Neural-network predictions

We ran ML-HSEsol on CuIn5O8 (copper indium oxide) (space group P4/mnc) and found that its predicted band gap E_g is 0.4 eV.
When the (001) surface of KPbPO4 (space group Pnma) (from the bulk band edges) is calculated with ML-hybrid DFT (HSE06), the ionization potential is 6.0 eV.